Estimated by a model fitted to DFT

ML-predicted r2SCAN gives Cr_i diffusion in diamond-cubic elemental silicon (q=0) a migration barrier of 1 eV.

estimated HSE06 gives the Y–vacancy pair moving on the Be sublattice in wurtzite beryllia (q=-1) a migration barrier of 2.53 eV.

ML-predicted HSE06 predicts that a W–Ge defect pair (W_Hf–Ge_Hf) in hafnium orthosilicate (space group I41/amd, #141) has a pair binding energy for (Ge_Hf-W_Hf)^{6-} formed from Ge_Hf^{2-} + W_Hf^{4-} (> 0 is attractive) of -1.56 eV.

ML-HSE06 predicts that a Mg–Ag defect pair (Mg_Hf–Ag_Hf) in m-hafnium dioxide (remark: shallow levels aren't counted) has a (+/0) donor level above the valence band of 0.48 eV.

ML-estimated HSE06 gives a C–Be defect pair (C_i–Be_Al) in rhombohedral perovskite lanthanum aluminum oxide a pair binding energy for (Be_Al-C_i)^{+} formed from Be_Al^{-} + C_i^{2+} (> 0 is attractive) of 1.83 eV.

ML-estimated HSE06 gives a W–Sb defect pair (W_Si–Sb_Si) in 4H-carborundum (remark: shallow levels aren't counted) a (3+/2+) triple donor level above the valence band of 0.72 eV.

surrogate HSE06 predicts that a vacancy–N defect pair (V_Zr–N_O) in monoclinic zirconium oxide has a pair binding energy for (N_O-V_Zr)^{+} formed from N_O^{+} + V_Zr^{0} (> 0 is attractive) of 4.98 eV.

surrogate HSE06 predicts that a Te–Ga defect pair (Te_Ge–Ga_Ge) in diamond-cubic germanium (space group Fd-3m, #227) has a pair binding energy for Fermi energy at the conduction band edge (> 0 is attractive) of 0.83 eV.

ML-predicted HSE06 predicts that a Te–N defect pair (Te_As–N_As) in CuAu-I ordered In0.5Ga0.5As (modeled as an ordered alloy) has a pair binding energy for neutral pair from neutral constituents (> 0 is attractive) of 0.1 eV.

ML-estimated HSE06 predicts that Mg on Ga's site next to interstitial vanadium (V, which isn't a vacancy) in β-Ga2O3 (space group C2/m) has a pair binding energy for (Mg_Ga-vanadium_i)^{+} formed from Mg_Ga^{-} + vanadium_i^{2+} (> 0 is attractive) of 1.07 eV.

surrogate HSE06 gives a P–C defect pair (P_As–C_As) in ZB gallium(III) arsenide a pair binding energy for Fermi energy at the valence band edge (> 0 is attractive) of -0.03 eV.

ML-HSE06 predicts that a F–Si defect pair (F_i–Si_O) in ordered Hf0.5Zr0.5O2 (space group Pc, #7) (modeled as an ordered alloy) has a pair binding energy for (Si_O-F_i)^{5+} formed from Si_O^{6+} + F_i^{-} (> 0 is attractive) of 1.99 eV.

ML-estimated r2SCAN predicts that the N–vacancy pair moving on the S sublattice in zinc-blende ZnS (q=+1) has a migration barrier of 2.02 eV.

surrogate r2SCAN predicts that the Mg–vacancy pair moving on the N sublattice in rock-salt zirconium mononitride has a migration barrier of 3.63 eV.

ML-HSE06 gives an interstitial vanadium atom neighboring a Zn dopant on a Sr site in tetragonal strontium titanium oxide (remark: shallow levels aren't counted) a (3+/2+) triple donor level above the valence band of 2.05 eV.

ML-estimated HSE06 gives Fe on Si's site next to Li on Si's site in α-quartz SiO2 (space group P3221) (remark: shallow levels aren't counted) a (0/-) acceptor level above the valence band of 2.25 eV.

ML-predicted HSE06 gives Na on Si's site next to interstitial O in β-Si3N4 (space group P63/m) (remark: shallow levels aren't counted) a (-/2-) double acceptor level below the conduction band of 3.52 eV.

estimated HSE06 predicts that Nb_i diffusion in rock-salt magnesia (q=0) has a migration barrier of 0.87 eV.

estimated r2SCAN predicts that Cu_i diffusion in corundum aluminium oxide (q=0) has a migration barrier of 1.45 eV.

ML-estimated r2SCAN predicts that Ge migration by the interstitial mechanism in Sc2O3 (space group Ia-3) (bixbyite, charge -2) has a migration barrier of 1.49 eV.

surrogate r2SCAN predicts that the As–vacancy pair moving on the F sublattice in orthorhombic yttrium trifluoride (q=-1) has a migration barrier of 1.54 eV.

ML-estimated HSE06 predicts that a Fe–B defect pair (Fe_i–B_Sn) in alpha-stannous oxide (space group P4/nmm, #129) has a pair binding energy for Fermi energy at the conduction band edge (> 0 is attractive) of 1.41 eV.

surrogate HSE06 predicts that a Ti–Sn defect pair (Ti_In–Sn_In) in zinc-blende indium(III) phosphide (space group F-43m, #216) (remark: shallow levels aren't counted) has a (2+/+) double donor level above the valence band of 0.77 eV.

estimated r2SCAN gives Ca migration by the interstitial mechanism in YOF (space group R-3m) (rhombohedral, charge +2) a migration barrier of 1.53 eV.